Machine-learned estimates follow: all values approximate what the named method would give, and none is a calculation or measurement. Some random noise has been added.

The dopant segregation energy obtained with estimated r2SCAN for one C atom in place of a host Ge atom where a-Sc$_{0.9}$Si$_{0.1}$O$_{1.55}$ meets germanium(001) (remark: an idealized interface; a learned potential made the glass) is -0.65 eV.
Within the estimated r2SCAN approximation, the segregation energy per atom (most stable interface position minus a position inside the semiconductor) for one Nb atom in an interstitial position located at the silicon(111)/PdCu$_{3}$ boundary (remark: an idealized interface) takes the value -1.64 eV.
What does estimated r2SCAN give for the segregation energy (negative when the best interface site is more stable than a site inside the semiconductor) of one Nb atom in an interstitial position at the a-Lu$_{2}$O$_{3}$/germanium(001) interface (remark: an idealized interface; a learned potential made the glass)? -4.17 eV.
Within the estimated r2SCAN approximation, the segregation energy per atom (most stable interface position minus a position inside the semiconductor) for one Li atom in an interstitial position placed at the Lu$_{5}$Si$_{3}$-on-silicon(001) interface (remark: an idealized interface) takes the value -0.8 eV.
We report the estimated r2SCAN dopant segregation energy (best interface site relative to the semiconductor interior, negative if the interface is preferred) for a single Ga atom replacing Si at the boundary between SiGe(110) and a film of magnesium (remark: an idealized interface) as about -0.7 eV.
The estimated r2SCAN number for the segregation energy (negative when the best interface site is more stable than a site inside the semiconductor) of one Mo atom in an interstitial position sitting between the pentaniobium trisilicide (relaxed from COD 1528784) film and the germanium(111) surface (remark: an idealized interface) is about -2.8 eV.
Method: estimated r2SCAN; property: segregation energy per dopant atom; structure: an interface between lanthanum monogermanide and silicon(001) containing an extra Cl atom between lattice sites (remark: an idealized interface); value: -5.83 eV.
With exchange and correlation described by estimated r2SCAN, the segregation energy (dopant energy at the best interface site minus that inside the semiconductor) for interstitial Cr at the interface of Au$_{3}$Cu on silicon(001) (remark: an idealized interface) is about -1.00 eV.
Note on the Au interstitial at the interface between a-SiO$_{2}$ and silicon(001) (remark: an idealized interface; a learned potential made the glass): best-site segregation energy with estimated r2SCAN is -0.2 eV.
Applied to an interstitial N atom at the plane of contact between IrGe and silicon(111) (remark: an idealized interface), estimated r2SCAN gives the interfacial segregation energy as about -1.5 eV.
Estimated r2SCAN predicts the interface segregation energy for an extra W atom between lattice sites at the interface that silicon(111) forms with molybdenum (remark: an idealized interface) to be about -2.3 eV.
Turning to Sc at an interstitial site located at the silicon(110)/tungsten digermanide boundary (remark: an idealized interface), the estimated r2SCAN solute segregation energy (energy with the dopant at its preferred interface site less that with it in the semiconductor) amounts to -3.2 eV.
For reference, the estimated r2SCAN interfacial segregation energy (energy at the preferred interface site, taking the semiconductor interior as zero) for Mg on the Si sublattice at the silicon(001) face beneath a layer of ZrAg (remark: an idealized interface) is -3.7 eV.
In the case of interstitial Zr placed at the a-Ta$_{0.6}$Si$_{0.4}$O$_{2.3}$-on-silicon(001) interface (remark: an idealized interface; a learned potential made the glass), the segregation energy per atom (most stable interface position minus a position inside the semiconductor) from estimated r2SCAN is -1.99 eV.
Method: estimated r2SCAN; property: bulk-to-interface segregation energy; structure: a single Ni interstitial at the plane of contact between a-HfTiO$_{4}$ and silicon(001) (remark: an idealized interface; a learned potential made the glass); value: -0.2 eV.
For the a-Hf$_{2}$La$_{2}$O$_{7}$/silicon(001) heterointerface hosting Sb on the Si sublattice (remark: an idealized interface; a learned potential made the glass), the estimated r2SCAN minimum segregation energy (interface minus semiconductor interior, at the most favourable site) is 0.2 eV.
[estimated r2SCAN] The interface segregation energy (referenced to the dopant inside the semiconductor, negative if the best interface site attracts it) for the Li_i defect at the interface of erbium antimonide (rock salt) on SiGe(110) (remark: an idealized interface) is -0.6 eV.
